# Approximate values from a learned model for real and hypothetical materials

Calculations on Nb6V3O11 (space group Cm) (at 300 K) with ML-r2SCAN+U yield an isotopically pure lattice thermal conductivity of 16.4 W/m-K.
Calculations on TiAl2 on GaSb(110) with ML-DFT (r2SCAN) yield an interfacial energy σ of 1.10 J/m².
With ML-hybrid DFT (HSE06), we obtain for AsC₂O₄·2H₂O (space group C2/c, monoclinic) an ε∞ of 2.66.
Calculations on the interface of β-Al₀.₂₅Ga₁.₇₅O₃ with β-In₀.₅Ga₁.₅O₃ grown on β-Al₀.₅In₀.₅GaO₃(010) with an ML model of a dielectric-dependent hybrid with spin–orbit coupling (remark: this method failed a lab check) yield a CBO (β-In₀.₅Ga₁.₅O₃ relative to β-Al₀.₂₅Ga₁.₇₅O₃) of -0.58 eV.